Predictions of a model fitted to DFT for real and hypothetical materials.

With ML-r2SCAN+rVV10, we obtain for amorphous Si–B–H (81 at.% Si, 9 at.% B and 10 at.% H, ρ = 2.114 g/cm³) (remark: a learned potential made the glass) a Young's modulus of elasticity of 98 GPa.

Calculations on amorphous Ti₀.₅₈Co₀.₁₇Si₀.₀₇P₀.₁₈ with ML-DFT-r2SCAN (remark: a learned potential made the glass; the modulus is about 15% above a fully relaxed glass's) yield a Young's modulus of elasticity of 150 GPa.

With ML-r2SCAN+rVV10, we obtain for amorphous Hf₀.₂₃Al₀.₁₇B₀.₄₁H₀.₁₉ (ρ = 1.914 g/cm³) (remark: a learned potential made the glass) a Young's modulus of elasticity of 144 GPa.

With ML-r2SCAN+rVV10, we obtain for amorphous N94Sc6 oxide (remark: a learned potential made the glass) a Young's modulus of elasticity of 38.0 GPa.

Calculations on amorphous Ti₀.₅₆Hf₀.₂₈Nb₀.₁₆O₂.₀₈ with ML-r2SCAN+rVV10 (remark: a learned potential made the glass) yield a Young's modulus of elasticity of 122 GPa.

Calculations on amorphous Zn76Ga16Sn8 oxide with ML-r2SCAN+rVV10 (remark: a learned potential made the glass) yield a Young's modulus of elasticity of 98 GPa.

Calculations on amorphous Si80Al20 oxynitride with 81% N with ML-r2SCAN+rVV10 (remark: a learned potential made the glass) yield a Young's modulus of elasticity of 226 GPa.

With ML-r2SCAN+rVV10, we obtain for amorphous Si₀.₆₄Ta₀.₃₆O₂.₁₈ (remark: a learned potential made the glass) a Young's modulus of elasticity of 69 GPa.